Figure 3. Structure of R3m NdAgO2, whose ML-estimated longitudinal sound velocity is 4.3 km/sec.

Figure 3. Structure of SnY3SbSe7, whose ML-estimated lattice thermal conductivity is 0.80 W/mK.

Figure 3. Structure of Ca2TiO3Br1.96Cl0.04, whose ML-estimated fundamental band gap is 3.68 eV.

Figure 3. Structure of CoAsO3, whose ML-estimated enthalpy of formation is -1.35 eV/atom.

Figure 3. Structure of NiH4Ga6ON2Cl2, whose ML-estimated atomic volume is 15.45 Å³.

Figure 3. Structure of Pb0.9Ru0.1O2, whose ML-estimated fundamental band gap is 1.10 eV.

Figure 3. Structure of CuIn0.74Ga0.26Se2, whose ML-estimated fundamental band gap is 0.98 eV.

Figure 3. Structure of Ba5AsSi2, whose ML-estimated Debye temperature is 165 kelvin.

Figure 3. Structure of K4FeH6C6B6O3, whose ML-estimated refractive index is 1.87.

Figure 3. Structure of Ca3SiBr2S4, whose ML-estimated refractive index is 1.90.

Figure 3. Structure of TiMn2Si, whose ML-estimated enthalpy of formation is -0.32 eV/atom.

Figure 3. Structure of TiGe, whose ML-estimated modulus of elasticity is 186 gigapascals.